## Cl1 La1 O3 Te1 (Pnma, No. 62)
ML-r2SCAN + SOC results
conduction band spin-splitting energy: 0 meV

## In1 La1 Mo1 O6 (P-31c, No. 163)
ML-r2SCAN shifted to the HSE06 gap results
direct contribution to the absorption coefficient at 589 nm: 0 per μm

## Ba3 In1 Ru1 (P21/m, No. 11)
ML-r2SCAN results
absorption cross section per particle volume (C_abs/V) for a small sphere immersed in water, 700 to 1350 nm: 6.5 μm²/μm³

## Li3Y3ZrS8 (R-3m)
ML-r2SCAN shifted to the HSE06 gap results
direct absorption edge (α = 1 μm⁻¹): 3.0 eV